Rough figures, taken from calculations and perturbed at random

With approximate HSE06, we obtain for Au on Si's site next to P on Si's site in diamond cubic Si [Fd-3m] a (0/+) CTL above the VBM of 0.63 eV.

Calculations on an yttrium–strontium defect pair (Y_Zr–Sr_Zr) in monoclinic ZrO2 [P21/c] with approximate HSE06 (remark: the host may rearrange around Sr_Zr–Y_Zr(0); the host may rearrange around Sr_Zr(0)) yield a complex binding energy (neutral pair from neutral constituents, positive means attraction) of 0.49 eV.

Calculations on a calcium-site vacancy (V_Ca) in α-CaF2 with approximate HSE06 (remark: the host may rearrange around v_Ca(+1); a lower state of v_Ca(+1) may be missing; the host may rearrange around v_Ca(0)) yield a (0/+) CTL above the VBM of 0.84 eV.

Calculations on a titanium–lanthanum defect pair (Ti_Hf–La_Zr) in ordered Hf0.5Zr0.5O2 [Pc] (ordered alloy structure) with approximate HSE06 yield a complex binding energy ((La_Zr–Ti_Hf)⁰ formed from La_Zr⁰ + Ti_Hf⁰, positive means attraction) of 0.7 eV.

With approximate HSE06, we obtain for a nitrogen–fluorine defect pair (N_O–F_O) in zircon (ZrSiO4) a complex binding energy (neutral pair from neutral constituents, positive means attraction) of 4.13 eV.

Calculations on a vacancy–silicon defect pair (V_O–Si_Hf) in polar orthorhombic HfO2 [Pca21] with approximate HSE06 yield a (0/+) CTL above the VBM of 4.25 eV.

With approximate HSE06, we obtain for B on Si's site next to N on C's site in 4H-SiC [P63mc] a complex binding energy ((B_Si–N_C)⁰ formed from B_Si⁻ + N_C⁺, positive means attraction) of 0.8 eV.

Calculations on a vacancy–cadmium defect pair (V_Ga–Cd_Ga) in GaP with approximate HSE06 (remark: Cd_Ga–v_Ga can rearrange into a lower defect; v_Ga can rearrange into a lower defect) yield a complex binding energy ((Cd_Ga–V_Ga)³⁻ formed from Cd_Ga⁻ + V_Ga²⁻, positive means attraction) of -0.18 eV.

With approximate r2SCAN, we obtain for Zn_i migration in zinc-blende BN (charge state 0) (remark: At the highest saddle the closed shell isn't the lowest electronic state) a 3D migration barrier of 4.29 eV.

Calculations on O on Se's site next to Re on W's site in 2H-WSe2 [P63/mmc] with approximate HSE06 (remark: the donor level of Re_W is probably too deep) yield a complex binding energy (neutral pair from neutral constituents, positive means attraction) of 0.1 eV.

With approximate r2SCAN, we obtain for As migration by the interstitial mechanism in GaN [P63mc] (wurtzite, charge -1) (remark: In r2SCAN a form with the displaced host atom further from the guest, or the host further rearranged, lies up to 0.3 eV below the lowest compact form) a migration barrier in the (0 0 1) plane of 2.04 eV.

Calculations on Sn on In's site next to interstitial O in InGaZnO4 [P2/m] (an ordered alloy) with approximate HSE06 yield a complex binding energy ((Sn_In–O_i)⁺ formed from Sn_In⁺ + O_i⁰, positive means attraction) of -0.45 eV.

With approximate HSE06, we obtain for Ga on Al's site next to a vacancy of Al in wurtzite AlN [P63mc] (remark: Ga_Al–v_Al can rearrange into a lower defect) a (2-/-) CTL above the VBM of 2.41 eV.

With approximate HSE06, we obtain for a vacancy–silicon defect pair (V_Zn–Si_Zn) in ZnO a complex binding energy ((Si_Zn–V_Zn)⁺ formed from Si_Zn²⁺ + V_Zn⁻, positive means attraction) of 1.66 eV.

Calculations on a vacancy–silicon defect pair (V_Al–Si_Al) in theta-Al2O3 with approximate HSE06 (remark: v_Al(-3) may not be converged) yield a complex binding energy (Fermi energy at mid-gap, positive means attraction) of 1.09 eV.

With approximate HSE06, we obtain for a vacancy–fluorine defect pair (V_Al–F_O) in rhombohedral LaAlO3 (remark: the host may rearrange around F_O–v_Al(+2); the host may rearrange around F_O–v_Al(+1)) a (+/2+) CTL above the VBM of 0.21 eV.